Estimated by a model fitted to DFT

{"compound": "cubic NbO(100)/hexagonal NbN(10-12) stack", "method": "ML-r²SCAN+rVV10", "work of separation [J/m²]": 4.72}